Estimates from a network trained on simulations for materials that may not exist

S17 Te1 Zr6 [#6] was studied in ML-r2SCAN+D4, where its G-modulus equals 21.8 GPa.
Within ML-HSE, C12H12FP3O5 [P-1] is found to have a predicted electronic band gap of 4.86 eV.
C5H8OMo2F4 (201) [#15] was studied in ML-r2SCAN+rVV10, where its surface energy σ equals 0.20 J m-2.
Br5 Na2 Tl3 [#225] was studied in ML-HSE, where its electronic contribution to the dielectric constant equals 3.81.
Within ML-r2SCAN, quasi-harmonic to first order, Ca1 Ga1 O4 Y1 [#62] is found to have an average linear CTE at 300 K (r2SCAN) of 6.3 10⁻⁶/K.
Within ML-r²SCAN, amorphous silicon magnesium niobium oxide (Mg/(Si+Mg+Nb) = 0.26, Nb/(Si+Mg+Nb) = 0.09) (remark: a learned potential made the glass) is found to have a low-frequency dielectric constant of 6.23.
Within ML-HSE, Ba2 Mn1 N3 [#64] is found to have an electronic contribution to the dielectric constant of 6.90.
Within ML-r²SCAN, the (110) surface of Ag6SbAsSe4S4 [Cm] (from the bulk band edges) is found to have an ionization potential (IP) of 5.58 eV.
Within ML-r²SCAN, As2 Ba1 Sn2 [#3] is found to have a bulk modulus of 37.9 GPa.
Ag2ZrS3 [Cc] was studied in ML-r2SCAN and r2SCAN+rVV10, where its electronic contribution to the dielectric constant equals 9.1.
C3 Sc2 V1 [#55] was studied in ML-r²SCAN, where its bulk modulus equals 192 GPa.
Within ML-r²SCAN, the interchange of one As atom and one Al atom in Al2 As4 Ba3 [#62] (charge: 0) is found to have a formation energy of a pair of neighbouring anti-site defects of 2.80 eV.
Within ML-r²SCAN, a dilute Sb solute in V [Pm-3n] is found to have an impurity solution energy relative to its pure element of -0.98 eV.
a-Se-Ge-Sb-As (30 at.% Ge, 17 at.% Sb and 4 at.% As, balance Se) was studied in ML-r2SCAN+D3 (remark: a learned potential made the glass), where its form. energy equals -0.10 eV per atom.
Nb4SiGeO14 [P21/c] was studied in ML-r²SCAN (remark: without LO-TO splitting), where its highest Γ-point phonon frequency equals 1000 cm⁻¹.
Within ML-r2SCAN with HSE06 band edges, a H interstitial in Ga1 In1 N2 [#26] (under the most favorable growth conditions for the defect) (remark: further charges may be stable) is found to have an E_form (E_F at midgap) of 0.62 eV.
Within ML-r²SCAN, W3PdSb5 [P-62m] is found to have a G-modulus of 52 GPa.
A dilute Si solute in Mg [I4/mmm] was studied in ML-r²SCAN, where its impurity solution energy relative to its pure element equals 0.11 eV.
I4/mcm TiSb2(110) on P4/nmm NaMgAs(001) was studied in ML-r2SCAN+rVV10 with HSE06 band edges (remark: this method failed a lab check), where its Schottky barrier Φ_n equals 1.28 eV.
Within ML-r²SCAN, Ag2 Ru1 Si1 [#71] is found to have a ΔE_f of -0.09 eV per atom.
Within ML-r2SCAN+rVV10 with HSE06 band edges, rhombohedral Ba3As2O8(01-12)/tetragonal AlGaAs2(100) [zincblende (110)] is found to have a valence band offset (Ba3As2O8 relative to AlGaAs2) of -3.74 eV.
rhombohedral SmSI(0001) on tetragonal Ca2ZnN2(110), fit 2 was studied in ML-r2SCAN+rVV10 (remark: this method failed a lab check), where its ideal work of separation equals 0.29 J m-2.
Bi1 O4 Sc1 [#13] was studied in ML-r2SCAN+rVV10, where its G-modulus equals 69 GPa.
Within ML-r2SCAN+rVV10, bilayer AgSiSO3H3 (remark: this method failed a lab check) is found to have a W_sep of 0.449 J m-2.
Within ML-r2SCAN, quasi-harmonic to first order, Ni2ZnAl2 [P-3m1] is found to have an average linear CTE at 300 K (r2SCAN) of 11.5 10⁻⁶/K.
Within ML-r²SCAN, an isolated Ca solute atom in bcc Cr is found to have an impurity solution energy relative to its pure element of 3.74 eV.
ZnGa2O4 [I41/amd] (at 300 K) was studied in ML-r²SCAN, where its k_L (no isotope scattering) equals 18.7 W/(m·K).
Li2CoO [Immm] was studied in ML-GGA-PBEsol, where its G-modulus equals 47.8 GPa.
Within ML-r2SCAN+rVV10, amorphous zinc magnesium indium oxide (Mg/(Zn+Mg+In) = 0.24, In/(Zn+Mg+In) = 0.14) (remark: a learned potential made the glass) is found to have a mass density (ρ) of 5.20 g/cm³.
Li on Mg's site in Mg3N2 [Ia-3] was studied in ML-r2SCAN with HSE06 band edges (remark: further charges may be stable), where its trap level E_t − E_v (0/1−) equals 0.84 eV.
Within an ML model of the study of adsorption in HSE06+D4 (starting from r2SCAN's structures), Mn2 N2 Ra1 (112) [#139] is found to have an E_ads(C) from HSE06+D4 of 2.85 eV.
Within ML-r²SCAN, Ta6Nb2FeIr3Au [C2/m] is found to have a ΔE_f of -0.36 eV per atom.